According to an ML model of a dielectric-dependent hybrid + spin-orbit coupling, the BaTiO3/NaSbO3 heterojunction, pseudomorphic on Y0.5Bi0.5ScO3(001) (remark: this method failed a lab check) has a conduction band offset ΔE_c (positive if lower in BaTiO3) of -1.1 eV.

According to ML-DFT-r2SCAN, the SrIr (01-18) surface in R-3m, No. 166 has a γ_surf of 0.7 J/m².

According to ML-DFT-r2SCAN, the Sm8MgZr7Sn8 (411) surface in I4/mmm, No. 139 has an electron work function of 3.5 eV.

At the ML-DFT-r2SCAN level, the a-SiO2/WHf interface (remark: a learned potential made the glass; this method failed a lab check) shows a metal gate effective work function of 3.8 eV.